Estimated by a model fitted to DFT

With surrogate HSE06 hybrid DFT, we obtain for diffusion of interstitial Ta in GaSb (+1 charge state) a migration barrier of 1.39 eV.